# Properties predicted by machine learning for real and hypothetical materials (not calculations)

Compound  Symmetry  Functional  Result
ordered Hf0.25Ti0.75Sc2Br6  R-3  ML-r2SCAN with spin–orbit coupling  r2SCAN band gap with spin-orbit coupling 0.58 eV
V3CrC4  P63/mmc  ML-r2SCAN  largest site-resolved magnetic moment 1.24 Bohr magnetons
La5Al28Ga6Au9  C2/m  ML-r2SCAN  Young's modulus (Y) 123 GPa
Mg2MnCo7B4Pd  Pm-3m  ML-r2SCAN  longitudinal acoustic velocity 6.72 km/s